Values estimated by a neural network for known or invented materials (not simulated directly).

crystalline HfAgN₂ gate on a-ZrO₂ by ML-r2SCAN meta-GGA (remark: a learned potential made the glass) → W_sep (unrelaxed) 2.35 J/m2
Fe₃GaSi₂ (P2₁2₁2₁), (001) facet by ML-r2SCAN meta-GGA → meta-GGA (r2SCAN) adsorption energy for *H -0.31 eV
glassy (ZnO)₀.₆₅(TeO₂)₀.₁₈(GeO₂)₀.₁₇ by ML-r²SCAN+rVV10 (remark: a learned potential made the glass) → modulus of elasticity in tension 73 GPa
Im-3m W(111) on Fm-3m Rb2PtCl6(111) by ML-r²SCAN+rVV10 (remark: this method failed a lab check) → separation work 1.49 J/m2
Ca₂O₆PbSn (P6₃/mmc), calcium vacancy, Δμ at the growth limit of lowest defect ΔHf by ML-r²SCAN with HSE06 band edges (remark: further charges may be stable) → formation energy with the Fermi level at midgap 3.72 eV
AlCrMg₁₄ (Amm2) by ML-PBEsol+SOC → bulk resistivity at room temperature 17.3 μΩ-cm
glassy Si₀.₈₂B₀.₁₈O₀.₇₆₄N₀.₇₆₄ by ML-r2SCAN meta-GGA (remark: a learned potential made the glass) → static dielectric constant 5.71
CsO(011) (Immm)/Cr₃C(010) (Pnma) junction by ML-r²SCAN+rVV10 (remark: this method failed a lab check) → separation work 0.85 J/m2
C(100) (Fd3̄m)/RuGa₂(111) (Fddd) by ML-r²SCAN+rVV10 with HSE06 band edges → VBO (C relative to RuGa₂) -1.27 eV
glassy (ZrO₂)₀.₅₂(SiO₂)₀.₄₈ by ML-r²SCAN+rVV10 (remark: a learned potential made the glass) → dens. 3.86 g cm⁻³
Cu3Au(111) on Sr-ended SrHfO3(101) (orthorhombic perovskite structure) by ML-r²SCAN+rVV10 (remark: this method failed a lab check) → ideal work of separation (W_sep) 1.02 J/m2
AlBaSb₄ (Pnma) by ML-r2SCAN meta-GGA → lattice contribution to the thermal conductivity at 300 K (directional average, single isotope per element, r2SCAN + BTE) 1.14 W/(m·K)
MnS₄Ta (C2/m), (401̄) facet by ML-RPBE → RPBE adsorption energy of COOH 0.11 eV
a-W₄₂Ta₃₉B₁₉ (at.%) by ML-r2SCAN meta-GGA (remark: a learned potential made the glass) → energy of formation from the elements 0.06 eV per atom
junction between Ca₀.₅Sr₀.₅TiO₃ and CaTi₀.₇₅Zr₀.₂₅O₃ on K₀.₅Ag₀.₅NbO₃(001) by an ML model of a dielectric-dependent hybrid+SOC (remark: this method failed a lab check) → CBO (CaZr₀.₂₅Ti₀.₇₅O₃ relative to Sr₀.₅Ca₀.₅TiO₃) 0.10 eV
crystalline Ta₃YC₄ gate on a-ZrO₂, with 4.5 O/nm² at the interface by ML-r2SCAN meta-GGA (remark: a learned potential made the glass) → W_sep (unrelaxed) 3.61 J/m2